Surrogate-model predictions for real and hypothetical materials (not simulated directly)

With ML-DFT (r2SCAN), we obtain for monoclinic Ta5Mo11 [Pm] a reflectance (450 nm) of 57.1 %.
With ML-DFT (r2SCAN), we obtain for tetragonal Mg2RhAg [P4/mmm] a reflectance (450 nm) of 51.8 %.
With ML-r²SCAN+rVV10, we obtain for tetragonal Zr4TaN4 [I4/m] a reflectance (450 nm) of 58.8 %.
Calculations on rhombohedral BaGe3 [R-3m] with ML-DFT (r2SCAN) yield a reflectance (450 nm) of 53.6 %.
Calculations on monoclinic Mg6Zr2TaPd10Pt5 [Pm] with ML-DFT (r2SCAN) yield a reflectance (450 nm) of 53.0 %.
Calculations on monoclinic Sr12Mg10Al5Zn3 [C2/m] with ML-DFT (r2SCAN) yield a reflectance (450 nm) of 60.1 %.
Calculations on orthorhombic Ni2BC [Cmcm] with ML-DFT (r2SCAN) yield a reflectance (450 nm) of 48.9 %.
With ML-DFT (r2SCAN), we obtain for SrCa2Co2Sn4 [P4mm] a reflectance (450 nm) of 44.7 %.
With ML-DFT (r2SCAN), we obtain for monoclinic Sc2Zn3Al3 [Pm] a reflectance (450 nm) of 55.4 %.
Calculations on tetragonal Ca2ZnAl [P4/mmm] with ML-DFT (r2SCAN) yield a reflectance (450 nm) of 58.3 %.
With ML-DFT (r2SCAN), we obtain for monoclinic Co16Ir4RuSe [C2/m] a reflectance (450 nm) of 60.7 %.
Calculations on tetragonal Y6InNi [P4/mmm] with ML-DFT (r2SCAN) yield a reflectance (450 nm) of 46.8 %.